Machine-learning estimates, not calculations

[ML-estimated r2SCAN] SiC (space group F-43m), Mo(Si) diffusing via V(Si) carrying total charge 0, 3C: kinetic barrier to long-range diffusion = 5.19 eV